Approximate values: calculated results with some random noise added.

In this work, the Em (3D) for Br_i diffusion in ZnSe (charge state +1) at the approximate HSE06 level is about 0.98 eV.
[approximate r2SCAN (VASP, on a learned potential's structure, cutoff ev: 450, mesh ang: 32, semicore: True)] The ΔE_seg per defect for a Σ9(114) boundary in molybdenum with sulfur substituting for the host atom at the large-volume site is about -1.9 eV.
With exchange and correlation described by approximate r2SCAN, the interfacial segregation energy relative to bulk Si0.5Ge0.5 for Tl incorporated on Ge or Si sites at the boundary between the Si0.5Ge0.5 layer and the underlying Si(111) (2D concentration of 0.65×10¹⁴ atoms per cm²) (remark: the alloy is an ordered stand-in) is 0.0 eV.
In the case of the AlAs1−xSbx (x = 0.25)/InxGa1−xAs (x = 0.4375) heterojunction, pseudomorphic on InP0.9375Sb0.0625(110), the conduction band offset ΔEc (positive if lower in AlAs0.75Sb0.25) from approximate HSE06 + SOC is -0.80 eV.
We report the approximate r2SCAN+rVV10 with HSE06 band edges valence band offset ΔEv (positive if lower in GeO2) for the gallium arsenide (110)/tetragonal germanium dioxide (110) heterojunction as 2.51 eV.
Next is La migration by the interstitial mechanism in InGaZnO4 (P2/m, ordered crystalline, charge +3) (remark: In r2SCAN another form that isn't compact lies up to 0.5 eV below the one that the barrier counts from), where approximate HSE06 puts the migration energy barrier along the [0 1 0] direction at about 2.5 eV.
Density functional theory with approximate r2SCAN+rVV10 with HSE06 band edges puts the conduction band offset ΔEc (positive if lower in ZrS2) for the MoxW1−xTe2 (x = 0.25)/zirconium disulfide vdW heterojunction (remark: unreliable, as it has next to no gap) at 0.79 eV.
We report the approximate r2SCAN unrelaxed work of separation for crystalline W3TiN4 on amorphous ZrO2 with 2 O/nm² between them (remark: a learned potential made the glass) as about 4.5 J/m2.
In the approximate HSE06 description of the N_O–F_i center in bixbyite In2O3 (remark: N_O–F_i can rearrange into a lower defect), the charge-state transition level (2-/-) referenced to the VBM is 2.34 eV.
The entry for 1L α-In2Se3 (octahedral indium down) contacted by palladium(111) (remark: the sheet didn't stay whole; this method failed a lab check: a barrier's change between two contacts, against spectra) records the approximate r2SCAN+rVV10 with HSE06 band edges electron Schottky barrier as about -0.35 eV.
Applied to He_i diffusion in ordered zincblende In0.5Ga0.5As (charge state 0), approximate r2SCAN gives the three-dimensional diffusion barrier (upper limit) as 0.85 eV.
Evaluating the lowest calculated energy vs. the NN pair (charge 0, separation 4.67 Å) for the Al_Sn–F_O center in tetragonal rutile SnO2 with approximate r2SCAN gives 0.3 eV.
In approximate r2SCAN, the Em in the (1 0 0) plane (upper bound) associated with In migration by the vacancy mechanism in HfO2 (P21/c, monoclinic, on Hf's site, paired with a vacancy of Hf, charge -5) (remark: The guest and the vacancy have formal charges of one sign, so they may repel, and be kept together only by the definition) is 2.8 eV.
For Zn_i diffusion in garnet Y3Al5O12 (charge state +2), the Em (3D) at the approximate HSE06 level of theory is 0.49 eV.
In approximate HSE06, the pair binding energy (positive if bound) for neutral defects associated with the Sn_Ga–Zn_Ga center in GaN is 3.32 eV.
Note on the O_C defect in 4H-SiC: charge-state transition level (0/+) referenced to the VBM with approximate r2SCAN is 2.23 eV.
Question: For the Hf_Al–Hf_Al center in sapphire (Al2O3), what is the pair binding energy (positive if bound) for (Hf_Al-Hf_Al) (q = -1) formed from Hf_Al (q = -1) + Hf_Al (q = 0) in approximate HSE06? Answer: about 2.23 eV.
